Estimates, from a fitted model

ML-estimated coefficient of linear thermal expansion [10⁻⁶ K⁻¹]:
Na3TbIn2O6, 15
CaTbCd2Sb3, 14
Ba0.7Na0.94V0.3O2, 18
Ho2GeC, 10
Co3O, 12
NbPd8Pt3, 11
Mo0.68V0.32, 6.3
Ag0.92Sb0.08, 21
SrZrGe3O9 (P-6c2), 2.3
Sc2CrBiWSe9, 12
Cr3FeSi2, 12
LiAl(GeS3)2, 10
Fe2.01SiO4.43F1.81H0.19, 8
Co2.97Ni0.9797Zn0.0303P0.95O0.07, 12
HgTe0.9S0.1, 6.9
Li0.0213Na0.6887CoO2, 15
Ti3Si0.59Ge0.41C2, 9
Dy2CCl2, 15
LiGd(MoO4)2, 12
CdH2, 25
W0.76Cl0.24, 7.9
Ti0.7Nb0.3, 9
DyAl5Ru, 12
Ni5As3O12.4F0.6H0.025, 10
Sc2WSe3S2, 11
KNdSiSe4, 19
NPO4, 28
Al1.977Rh0.028Si0.995O4.96Te0.04, 6.8
Cu(SbS3)2, 15
LiFeS2 (I-42d), 12
Zr2PS (P63/mmc), 9
Re3As4, 7.5